ML estimates for possibly hypothetical materials (not calculations):

Within ML-r²SCAN, Ti8In8Sn3N9 (P63/mmc) is found to have a shear modulus G of 47 GPa.